Estimates, from a fitted model

For each compound: ML-estimated room-temperature thermal conductivity [W/(m K)]; ML-estimated linear thermal expansion coefficient [10⁻⁶ K⁻¹]; ML-estimated hardness [gigapascals]; ML-estimated bulk modulus [GPa]; ML-estimated Debye temperature [K]
MgSi0.95Ge0.05N2Yb0.02O0.03: 16.3 4.4 16.4 180 853
MnPO3: 3.74 9.3 5.0 100 469
Sr2ZrO4: 2.82 9.7 6.8 130 487
La10S7O8: 4.23 11.5 4.47 90 327
P63/mmc Os0.4Ru0.6: 102 5.7 5.2 360 514
P63mc Ba0.25Zn0.75Se: 1.14 11.9 1.96 49 237
Zn2Sn: 51 18.3 2.41 57 250
Ag9BiTe6: 0.228 20.7 0.73 47 139
FeZn2Sb2: 2.92 14.0 3.47 59 249
P21/c Nd2Se2O: 1.95 11.7 3.98 80 254
TaFeP2: 14.7 8.8 10.4 190 464
Ni(MoO2)2: 4.69 8.7 9.2 170 401
Sc0.84Yb1.16Si2O7: 4.53 4.0 10.7 160 546
MnCl2Co2O8: 1.95 17.7 3.86 49 335
Gd5I3N2Cl6: 1.00 17.4 2.22 36 179
La3Al5Ga4O18: 3.19 7.6 9.9 130 508
Rb2IBr: 1.81 40.3 0.084 13 119
Im-3 Sn3Te: 17.1 18.6 0.88 45 171
Al2HgSb2Se7: 0.58 12.7 1.31 25 174
O2HP: 4.03 29.9 2.16 14 277
EuI3O12: 2.83 17.5 3.60 48 265
BPSe4: 3.75 17.8 1.99 16 172
Pnma CsAg2F3: 0.404 27.7 0.99 30 151
GdCuSn3: 19.8 15.3 2.44 69 223
CaCd2Bi2: 1.30 18.4 0.99 41 156
BaMg(SiO3)2: 2.54 10.9 7.1 80 475
P63 La3AlNiO7: 2.21 9.7 7.9 130 423
K8TiAs4: 0.87 31.6 1.38 19 194
Pr3FeO6: 2.93 9.0 7.3 140 394
Na3ClO5: 1.89 35.0 1.39 35 368
Mg2GeSnAs4: 4.80 5.2 4.47 60 284
Rb2CoGeSe4: 0.98 23.1 1.59 22 170